Estimated by a model fitted to DFT

When Cmcm ScGe2(010) on P63/mmc PtSb(10-10) is calculated with ML-predicted r²SCAN+rVV10, the work of separation is 1.69 J/m².
We ran ML-predicted r²SCAN+rVV10 on P6_3/mmc BN(0001) deposited on F-43m ZnTe(111)B and found that its work of separation is 0.25 J/m².
We ran ML-predicted r²SCAN+rVV10 on P2_1/m Ir4Si5(10-1) deposited on P-3m1 Ta2C(10-10) and found that its work of separation is 4.72 J/m².
When Ir(111)/aluminium diboride-type YB2(10−11) is calculated with ML-predicted r²SCAN+rVV10 (remark: this method has passed no lab check, and failed one on pairs that react), the work of separation is 4.17 J/m².
We ran ML-predicted r²SCAN+rVV10 on Fm-3m Ag(100) on P63/mmc Zr2InN(0001) and found that its work of separation is 3.16 J/m².
When Pbcn W2C(010) deposited on P4_12_12 SiO2(100) is calculated with ML-predicted r²SCAN+rVV10 (remark: this method failed a lab check: work of separation), the work of separation is 3.04 J/m².
We ran ML-predicted r²SCAN+rVV10 on Au(001)/N-terminated ε-Fe2N-type Ta2N(11−21) (remark: this method has passed no lab check, and failed one on pairs that react) and found that its work of separation is 1.74 J/m².
We ran ML-predicted r²SCAN+rVV10 on Os(0001)/C40-type NbSi2(11−21) (remark: this method has passed no lab check, and failed one on pairs that react) and found that its work of separation is 5.02 J/m².
When P6_3/mmc C(0001) deposited on I4/mmm WSi2(001) is calculated with ML-predicted r²SCAN+rVV10, the work of separation is 0.47 J/m².
We ran ML-predicted r²SCAN+rVV10 on Pmmn Cu3Sn(001) deposited on P4_2/mmc PtS(101) (remark: this method failed a lab check: work of separation) and found that its work of separation is 1.54 J/m².
We ran ML-predicted r²SCAN+rVV10 on Fd-3m YRh2(100) deposited on Pbca HfO2(010) (remark: this method failed a lab check: work of separation) and found that its work of separation is 2.31 J/m².
When P4/mmm TiAlN2(110) [rock salt (100)] deposited on Fm-3m ZrC(100) is calculated with ML-predicted r²SCAN+rVV10, the work of separation is 1.6 J/m².
We ran ML-predicted r²SCAN+rVV10 on Fm-3m ThGe(100) deposited on P4/nmm AgLaOS(102) (remark: this method failed a lab check: work of separation) and found that its work of separation is 1.23 J/m².
When I4/m Ti5Se4(100) deposited on Pnma Ca3SiO(100) is calculated with ML-predicted r²SCAN+rVV10 (remark: this method failed a lab check: work of separation), the work of separation is 0.66 J/m².
When P-6m2 WN(0001) deposited on I4/mmm NbGa3(101) is calculated with ML-predicted r²SCAN+rVV10, the work of separation is 4.61 J/m².
We ran ML-predicted r²SCAN+rVV10 on TiAl(101)/tugarinovite-type WO2(111) (remark: this method has passed no lab check, and failed one on pairs that react) and found that its work of separation is 3 J/m².